Approximate values: calculated results with some random noise added.

With approximate DFT-r2SCAN, the transition level above valence band (-1/-2) for the complex formed by Si replacing Sc and Zr replacing Sc in cubic scandium(III) oxide is about 4.46 eV.
Density functional theory with approximate DFT-HSE06 puts the energy relative to the main interface site (in place of Ge, in the third atomic layer of Ge) for B_Ge or B_Si at the Si0.5Ge0.5/Ge(001) heterointerface (1.55×10¹⁴ per cm²) (remark: the alloy is an ordered stand-in) at about 0.01 eV.
In approximate DFT-HSE06, the segregation energy (from the interior of In0.5Ga0.5P) associated with Fe replacing Al, Ga or In at the interface of In0.5Al0.5P grown on (001) In0.5Ga0.5P (1.55×10¹⁴ per cm²) is about 0.03 eV.
The electron barrier from the lower sheet into the upper obtained with approximate r2SCAN+rVV10 with HSE06 band edges for MoTeSe on HfSe2 is about 0.2 eV.
Property: hole barrier; system: Sn(100)/Sb2Te3 monolayer (remark: this method failed a lab check: a barrier's change between two contacts, against spectra); approximate r2SCAN+rVV10 with HSE06 band edges value: about 0.46 eV.
Here the migration barrier (in all three dimensions) for H(i) migration in fcc metallic rhodium (Fm-3m) is given by approximate DFT-r2SCAN as 0.37 eV.
For Ir solute in Al at 850 K, the approximate DFT-r2SCAN segregation energy at the deepest site is -0.7 eV.
Density functional theory with approximate r2SCAN (Ansatz, on a learned potential's structure, grain ang: 20, mesh ang: 48, relaxed ang: 12) puts the segregation energy per defect for the W Σ3(112) GB with interstitial N at site 1 at about -2.0 eV.
The approximate DFT-HSE06 prediction for the transition level above valence band (0/-1) of an Al vacancy defect in zinc-blende aluminium arsenide (remark: v_Al can rearrange into a lower defect) is 0.80 eV.
According to approximate r2SCAN+rVV10 with HSE06 band edges, the valence offset (film less substrate) for NbFeSb(110) [F-43m] grown on BeS(110) [F-43m] equals about 1.66 eV.
Applied to the Si0.5Ge0.5/amorphous Ti0.50(Si,Ge)0.50 interface (sample 13) with Sn in place of Si at site 1 of layer 5 (neighboring atoms: 3 Ge and 1 Si), approximate r2SCAN (Ansatz, on VASP's structure, spin orbit: False) gives the shift of the electron barrier as -0.3 eV.
Our approximate dielectric-dependent hybrid + spin-orbit coupling estimate of the hole barrier from the first layer into the second for the junction between CaZrO3 and LaAl0.75Sc0.25O3 grown on PbTiO3(001) is about -0.29 eV.
The short answer is that the approximate r2SCAN (Ansatz, on VASP's structure) shift of the electron barrier for the phosphorus dopant replacing silicon at film site 1, next to 2 Ti and 4 Si atoms, in sample 6 of an amorphous Ti0.50Si0.50 contact to silicon is -0.2 eV.
Modelling the complex formed by Al replacing Hf and interstitial F in monoclinic hafnium dioxide (remark: Al_Hf–F_i(0) can rearrange into a lower defect; Al_Hf–F_i can rearrange into a lower defect; the host may rearrange around F_i(0); F_i can rearrange into a lower defect) with approximate DFT-HSE06, one finds that the binding energy (positive if they attract) (between neutral defects) is 2.34 eV.
Turning to the complex formed by C replacing N and C replacing N in wurtzite aluminium nitride (remark: C_N–C_N(+3) may not be converged), the approximate DFT-HSE06 binding energy (positive if they attract) (C_N(+1) + C_N(+1) + h⁺ → C_N–C_N(+3)) amounts to 3.11 eV.
When Al in place of Ge or Si at the interface of Si0.5Ge0.5 on Si(111) (1.95×10¹⁴ per cm²) (remark: the alloy is an ordered stand-in) is treated with approximate DFT-HSE06, the segregation energy (from the interior of Si0.5Ge0.5) is 0.0 eV.
